Machine-learning estimates, not calculations

compound	space group	case	theory	remark	result
beta-gallium oxide	-	gallium-cobalt pair (Ga(i)–Co(i))	ML-predicted hybrid DFT (HSE06)	-	Eb for Co(i) (q = +1) + Ga(i) (q = +1) + 2 e⁻ → (Co(i)–Ga(i)) (q = 0) (energy cost of separating the pair) 0.18 eV
monoclinic hafnium oxide	-	sulfur-copper pair (S(O)–Cu(Hf))	surrogate hybrid DFT (HSE06)	shallow levels aren't counted	(2−/1−) level relative to the valence band maximum 3.04 eV
molybdenite (molybdenum disulfide)	P63/mmc, hexagonal	lithium-molybdenum pair (Li(i)–Mo(S))	ML-estimated hybrid DFT (HSE06)	shallow levels aren't counted	(1+/2+) level relative to the valence band maximum 0.22 eV
silicon (Si)	-	palladium-palladium pair (Pd(Si)–Pd(Si))	ML-estimated hybrid DFT (HSE06)	shallow levels aren't counted	(1+/2+) level relative to the valence band maximum 0.05 eV
2H-WSe2	P63/mmc	Nb on W's site next to Si on W's site	ML-hybrid DFT (HSE06)	shallow levels aren't counted	(3−/2−) level relative to the valence band maximum 1.24 eV
gallium nitride (GaN)	-	molybdenum-arsenic pair (Mo(Ga)–As(N))	ML-hybrid DFT (HSE06)	-	Eb for As(N) (q = 0) + Mo(Ga) (q = 0) → (As(N)–Mo(Ga)) (q = 0) (energy cost of separating the pair) 0.55 eV
α-alumina	R-3c, rhombohedral	copper-arsenic pair (Cu(Al)–As(Al))	ML-predicted hybrid DFT (HSE06)	-	Eb for As(Al) (q = +2) + Cu(Al) (q = -1) → (As(Al)–Cu(Al)) (q = +1) (energy cost of separating the pair) 1.2 eV
alpha-quartz GeO2	P3121	Ti on Ge's site next to a vacancy of O	ML-hybrid DFT (HSE06)	-	Eb for Ti(Ge) (q = 0) + v(O) (q = 0) → (Ti(Ge)–v(O)) (q = 0) (energy cost of separating the pair) -0.41 eV